Learned estimates of DFT results.

[ML-r2SCAN+rVV10 with HSE06 band edges] monolayer WSi2N4 on As(01-12) (remark: this method failed a lab check): electron barrier = 1.42 eV